Wherever a method is named below, the value is a machine-learned estimate of what it would give, not a calculation or measurement. Some random noise has been added.

For one Ru atom in an interstitial position at the TaSi<sub>2</sub>/Ge(110) interface (remark: an idealized interface), ML-r2SCAN gives the segregation energy per dopant atom as -3.3 eV.
Entry for rock salt-type MgO(001) covered first with 1.4e15 atoms/cm² of Cl and then with Ni(001) (remark: not checked against measurements): ML-r2SCAN interfacial work of separation (both surfaces relaxed, impurity retained by the one that binds it more strongly) = 0.4 J/m2.
For the N-on-Si substitution sitting between the Y<sub>3</sub>Ge<sub>5</sub> (AlB2 type with ordered vacancies) film and the Si(111) surface (remark: an idealized interface), the ML-r2SCAN interface segregation energy (referenced to the dopant inside the semiconductor, negative if the best interface site attracts it) is about -1.04 eV.
With ML-r2SCAN, the dopant segregation energy (best interface site relative to the semiconductor interior, negative if the interface is preferred) for a single F interstitial at the interface that Si(001) forms with ScRh<sub>3</sub> (relaxed from COD 2310176) (remark: an idealized interface) is about -0.9 eV.
The ML-r2SCAN segregation energy per atom (most stable interface position minus a position inside the semiconductor) for an interstitial Fe atom located at the Si(001)/Nb<sub>3</sub>Pt (relaxed from COD 1538015) boundary (remark: an idealized interface) is about -2.5 eV.
According to ML-HSE06, the E_bind (energy released on pairing) for neutral pair from neutral constituents for Co on Sn's site next to interstitial Ta in rutile SnO2 (P42/mnm) equals 4.7 eV.
The ML-r²SCAN+rVV10 number for the relaxed work of adhesion of Sr(001) on CrB-type YSi(010) with S at 12.9 atoms per nm² between them (remark: this method has passed no lab check, and failed one on pairs that react) is 0.3 J/m2.
The ML-HSE06 data give the complex binding energy for neutral defects (positive means attraction) for the (W_Ge + Br_Si) complex in zinc blende SiGe (ordered arrangement of the alloy atoms) as 1.6 eV.
